Surrogate-model predictions

At the ML-estimated HSE06 level, the sodium–niobium complex (Na_i–Nb_Hf) in ferroelectric orthorhombic hafnium oxide shows a binding energy Eb (positive = bound) for (Nb_Hf–Na_i)^{4-} formed from Nb_Hf^{3-} + Na_i^{1-} of 1.03 eV.
According to ML-estimated HSE06, the gallium–bismuth complex (GaC–BiSi) in 4H-silicon carbide has a binding energy Eb (positive = bound) for (Bi_Si–Ga_C)^{2-} formed from Bi_Si^{1-} + Ga_C^{1-} of -0.23 eV.